Estimates for ideal, clean interfaces

Within ML-r2SCAN+rVV10, Rh(111) on Mo2C(110) (ζ-Fe2N structure) (remark: this method has passed no lab check, and failed one on pairs that react) is found to have an ideal work of separation of 4.66 J m⁻².
Within ML-r2SCAN+rVV10, LaOF(100) with a CsAu(110) overlayer is found to have an ideal work of separation of 0.88 J m⁻².
hexagonal BN(0001) with a Na3As(10-10) overlayer was studied in ML-r2SCAN+rVV10, where its ideal work of separation equals 0.21 J m⁻².
Within ML-r2SCAN+rVV10, Ti2InN(0001) with a Sm(0001) overlayer is found to have an ideal work of separation of 3.18 J m⁻².